# A fitted model's guesses for known or invented materials (not first-principles results)

Calculations on CaWSbO6 [P312] with ML-r2SCAN+U yield a shear modulus of 47.0 GPa.
Calculations on a (114)-oriented surface of V2CoAu2 intermetallic [I4/mmm, tetragonal] with ML-DFT (r2SCAN) yield a F adsorption energy (r2SCAN) of -1.77 eV.
With ML-r2SCAN+rVV10, we obtain for Zn(0001)/N-terminated Ta2N(11−21) (remark: this method failed a lab check) a work of interfacial separation per unit area of 1.30 J/m^2.
Calculations on β-In0.5Ga1.5O3/β-Al0.5In0.5GaO3 on β-Al0.5In0.25Ga1.25O3(001) with an ML model of a dielectric-dependent hybrid + spin-orbit coupling (remark: this method failed a lab check) yield a valence band offset of β-In0.5Ga1.5O3 with respect to β-Al0.5In0.5GaO3 of -0.10 eV.